Machine-learning estimates, not calculations

With surrogate hybrid DFT (HSE06), we obtain for a defect pair of a nitrogen-for-carbon substitution and a palladium-for-silicon substitution in 4H-SiC a binding energy Eb (N_C⁺ + Pd_Si²⁻ -> (N_C-Pd_Si)⁻, > 0 is attractive) of 1.83 eV.
Calculations on a defect pair of a fluorine-for-arsenic substitution and a zirconium-for-indium substitution in CuAu-I ordered InGaAs₂ (alloy in an ordered configuration) with ML-estimated hybrid DFT (HSE06) yield a binding energy Eb (F_As²⁺ + Zr_In⁺ -> (F_As-Zr_In)³⁺, > 0 is attractive) of -0.31 eV.
With surrogate hybrid DFT (HSE06), we obtain for a defect pair of an arsenic-for-oxygen substitution and a tantalum-for-hafnium substitution in monoclinic HfO₂ a binding energy Eb (As_O⁺ + Ta_Hf⁺ -> (As_O-Ta_Hf)²⁺, > 0 is attractive) of 0.16 eV.
Calculations on a defect pair of a native gallium interstitial and interstitial hydrogen in wurtzite GaN (#186) with ML-estimated hybrid DFT (HSE06) yield a binding energy Eb (Fermi level at the conduction band minimum, > 0 is attractive) of 1.77 eV.